Pt3AuAs8 [R-3] was studied in ML-r2SCAN, where its ε2 at 1 eV excluding the intraband (Drude) term equals 8.7.
tetragonal Sc₃TiPd₄ [P4/mmm] was studied in ML-r2SCAN, where its ε2 at 1 eV excluding the intraband (Drude) term equals 21.5.
monoclinic Cr₃Mo₂ [C2/m] was studied in ML-r2SCAN, where its ε2 at 1 eV excluding the intraband (Drude) term equals 36.3.
Within ML-r2SCAN, rhombohedral BaSr₂Pt₇B₂ [R3̄m] is found to have an ε2 at 1 eV excluding the intraband (Drude) term of 44.0.
AgCuPtS2 [P-4m2] was studied in ML-r2SCAN, where its ε2 at 1 eV excluding the intraband (Drude) term equals 10.2.
Within ML-r2SCAN, tetragonal Ti₂TaSi₂ [P4/mbm] is found to have an ε2 at 1 eV excluding the intraband (Drude) term of 34.0.
Within ML-r2SCAN, rhombohedral ordered Zr₁.₂Ti₁.₈Cu₄ [R3̄] is found to have an ε2 at 1 eV excluding the intraband (Drude) term of 48.0.
trigonal ZrPtGa₅ [P3₁12] was studied in ML-r2SCAN, where its ε2 at 1 eV excluding the intraband (Drude) term equals 34.3.
tetragonal MgInZn₆ [P4/mmm] was studied in ML-r2SCAN, where its ε2 at 1 eV excluding the intraband (Drude) term equals 55.8.
Within ML-r2SCAN, cubic Sb₆Co₂OC [Fm3̄m] is found to have an ε2 at 1 eV excluding the intraband (Drude) term of 25.4.
orthorhombic Lu₂ScTe₃ [Immm] was studied in ML-r2SCAN+rVV10, where its ε2 at 1 eV excluding the intraband (Drude) term equals 5.7.
orthorhombic Zr₃Ti₃SiBi₂ [C222₁] was studied in ML-r2SCAN, where its ε2 at 1 eV excluding the intraband (Drude) term equals 35.0.
Within ML-r2SCAN, hexagonal Ti₂Ga₃Cu₁₃Au₄ [P6/mmm] is found to have an ε2 at 1 eV excluding the intraband (Drude) term of 48.5.
Within ML-r2SCAN, orthorhombic MoRuRhPt [Pmmm] is found to have an ε2 at 1 eV excluding the intraband (Drude) term of 68.
Within ML-r2SCAN, orthorhombic La₃Th₃Fe₄Ge₄N₆ [Pmm2] is found to have an ε2 at 1 eV excluding the intraband (Drude) term of 12.0.
Within ML-r2SCAN, Sc3In2Zn [P4/mmm] is found to have an ε2 at 1 eV excluding the intraband (Drude) term of 27.8.
tetragonal Ag₂Ga₈Al [P4/mmm] was studied in ML-r2SCAN, where its ε2 at 1 eV excluding the intraband (Drude) term equals 78.
Within ML-r2SCAN, Ho3Ga5 [Cmcm] is found to have an ε2 at 1 eV excluding the intraband (Drude) term of 36.6.
Within ML-r2SCAN, rhombohedral Pd₃S₂Se₆ [R3̄] is found to have an ε2 at 1 eV excluding the intraband (Drude) term of 17.8.
Within ML-r2SCAN, Zn2Ag4AlGe3 [P-4m2] is found to have an ε2 at 1 eV excluding the intraband (Drude) term of 44.8.
Within ML-r2SCAN, orthorhombic Cr₄PdCo₂ [Cmcm] is found to have an ε2 at 1 eV excluding the intraband (Drude) term of 40.9.
orthorhombic CrRuNiRh [Pmmm] was studied in ML-r2SCAN, where its ε2 at 1 eV excluding the intraband (Drude) term equals 53.2.
Within ML-r2SCAN, orthorhombic Na₈ZnY₂ [Immm] is found to have an ε2 at 1 eV excluding the intraband (Drude) term of 31.5.
Within ML-r2SCAN+rVV10, SrRhBi2 [Cmcm] is found to have an ε2 at 1 eV excluding the intraband (Drude) term of 27.1.
monoclinic TePo₂ [P2₁/m] was studied in ML-r2SCAN, where its ε2 at 1 eV excluding the intraband (Drude) term equals 48.2.
cubic Y₅Mn₈CuSb₄S₉ [F4̄3m] was studied in ML-r2SCAN, where its ε2 at 1 eV excluding the intraband (Drude) term equals 6.3.
Within ML-r2SCAN, hexagonal ScNi₆Si₄ [P6̄m2] is found to have an ε2 at 1 eV excluding the intraband (Drude) term of 29.9.
Within ML-r2SCAN+rVV10, IrSe5 [Cmcm] is found to have an ε2 at 1 eV excluding the intraband (Drude) term of 16.6.
Within ML-r2SCAN, monoclinic Y₄AlTe₂S [P2/m] is found to have an ε2 at 1 eV excluding the intraband (Drude) term of 16.2.
tetragonal Ti₃Ni₂Rh [P4/mmm] was studied in ML-r2SCAN, where its ε2 at 1 eV excluding the intraband (Drude) term equals 35.4.
SrNb4As3 [P4/mmm] was studied in ML-r2SCAN, where its ε2 at 1 eV excluding the intraband (Drude) term equals 24.5.
Within ML-r2SCAN, hexagonal Nb₃IrPdAuZn₃ [P6̄] is found to have an ε2 at 1 eV excluding the intraband (Drude) term of 43.2.